| crystal | space group | system | functional | remark | result |
|---|---|---|---|---|---|
| hexagonal Si<sub>3</sub>N<sub>4</sub>(0001)/trigonal Ag<sub>2</sub>BaS<sub>2</sub>(0001) interface | - | - | ML-r²SCAN+rVV10 | this method failed a lab check | work of separation 1.48 J/m² |
| Fd-3m Lu2Ti2O7(110) on I-42d CdSnAs2(110) | - | - | ML-r²SCAN+rVV10 | this method failed a lab check | work of separation 0.47 J/m² |
| strontium metasilicate (SrSiO<sub>3</sub>) | Pm-3m | Er incorporated on the Sr sublattice, in the growth limit that most favours this defect | ML-r²SCAN with HSE06 band edges | further charges may be stable | formation energy with Fermi level in mid gap -0.75 eV |
| strontium tantalum nitride Sr<sub>5</sub>TaN<sub>5</sub> | Pbcm | - | ML-r2SCAN | - | bulk modulus 76 GPa |